At the ML-r2SCAN level, MnU3SiB3 in P4/mmm shows a shear modulus of 101 GPa.
At the ML-r2SCAN+U level, Cr7YNd8O24 in P-1 shows a shear modulus of 91 GPa.